Rough figures, taken from calculations and perturbed at random

monoclinic HfO2 [P21/c], Ba on Hf's site next to Sn on Hf's site by approximate DFT-HSE06 (remark: some electrons of Ba_Hf–Sn_Hf(-4) may be the host's own; the host may rearrange around Ba_Hf–Sn_Hf(-4)) → binding energy Eb (energy cost of separating the pair) for Ba_Hf^-2 + Sn_Hf^-2 ⇌ (Ba_Hf–Sn_Hf)^-4 -0.32 eV